amorphous Co76B24 oxide was studied in ML-r²SCAN (remark: a learned potential made the glass), where its static dielectric constant equals 11.1. Within ML-r²SCAN, amorphous Al82C18 (ρ = 2.293 g/cm³) (remark: a learned potential made the glass) is found to have a static dielectric constant of 16.4. Within ML-r²SCAN, amorphous Si38As24Se38 (remark: a learned potential made the glass) is found to have a static dielectric constant of 8.7. amorphous 53.8Ta2O5–29.2TiO2–16.9PbO (mol%) was studied in ML-r²SCAN (remark: a learned potential made the glass), where its static dielectric constant equals 21.3.